Compound & Space group & System & Functional & Median speed (heat carriers) [km/s] \\
\hline
Li₂B₄O₇ & I4₁cd & T/K = 300 & ML-r2SCAN meta-GGA & 3.7 \\
Sc₃CuO₅ & P-6m2 & T/K = 300 & ML-r2SCAN meta-GGA & 3.8 \\
Cr₂GeO₄ & Fddd & T/K = 300 & ML-r2SCAN+U & 3.3 \\
NdNaSe₂ & R-3m & T/K = 300 & ML-r2SCAN+rVV10 & 1.9 \\
AlAgSb6Se10S & P212121 & at 300 K & ML-r2SCAN meta-GGA & 1.3 \\
Ca3ZnTa2O9 & P-3m1 & at 300 K & ML-r2SCAN meta-GGA & 2.8 \\
YAgSiS₄ & I-4 & T/K = 300 & ML-r2SCAN+rVV10 & 1.8 \\
ZnLiF₃ & Cmcm & T/K = 300 & ML-r2SCAN meta-GGA & 2.8 \\
ordered Cs₁.₅Rb₁.₅YTe₃ & P-1 & T/K = 300 & ML-r2SCAN meta-GGA & 1.11 \\
Ra2AlTaO6 & P21/c & at 300 K & ML-r2SCAN meta-GGA & 2.6 \\
PbMg₂Se₄ & P-42m & T/K = 300 & ML-r2SCAN+rVV10 & 1.6 \\
Zn₄Mn₈Te₃S₃O₆ & I-42m & T/K = 300 & ML-r2SCAN meta-GGA & 2.1 \\
Ga₃Sc₃MgO₁₀ & R-3m & T/K = 300 & ML-r2SCAN meta-GGA & 3.8 \\
Tl₂CaO₄ & I4₁/a & T/K = 300 & ML-r2SCAN meta-GGA & 2.1 \\
Ge₂VO₆ & C2/c & T/K = 300 & ML-r2SCAN meta-GGA & 2.9 \\
CeRhTeO6 & P-31c & at 300 K & ML-r2SCAN meta-GGA & 2.7 \\
TaLi₃O₄ & P2₁ & T/K = 300 & ML-r2SCAN meta-GGA & 3.1 \\
LiLaTe₂ & P-42₁m & T/K = 300 & ML-r2SCAN+rVV10 & 1.6 \\
ilmenite-type MnZnO₃ & - & T/K = 300 & ML-r2SCAN+U & 3.8 \\
TiScSbO₆ & P4₂nm & T/K = 300 & ML-r2SCAN meta-GGA & 4.1 \\
Sr₃C₂HfO₉ & P-3m1 & T/K = 300 & ML-r2SCAN+U & 2.6 \\
CaZn₂As₂O₈ & P-1 & T/K = 300 & ML-r2SCAN meta-GGA & 2.4 \\
V₂MgCuO₇ & Pc & T/K = 300 & ML-r2SCAN meta-GGA & 2.9 \\
Ta₄SiNi₈PtO₂₂ & P-1 & T/K = 300 & ML-r2SCAN meta-GGA & 3.1 \\
ordered BaSn₁.₂Ge₀.₈Bi₂ & P-3m1 & T/K = 300 & ML-r2SCAN+rVV10 & 1.17 \\
Rh₃RuCa₂O₈ & Cm & T/K = 300 & ML-r2SCAN meta-GGA & 3.1 \\
In₃BTe₃S₃ & P-1 & T/K = 300 & ML-r2SCAN+rVV10 & 1.6 \\
InOI & Pmmn & at 300 K & ML-r2SCAN+rVV10 & 2.0 \\
Sc5In5Ag2Se8S8 & P-42m & at 300 K & ML-r2SCAN+rVV10 & 1.6 \\
ZnSr₂Ge₂O₇ & P-42₁m & T/K = 300 & ML-r2SCAN meta-GGA & 2.5 \\
PtTaCr₂O₆ & P1 & T/K = 300 & ML-r2SCAN+U & 2.8 \\
AgHgB₉O₁₅ & R3c & T/K = 300 & ML-r2SCAN meta-GGA & 2.0 \\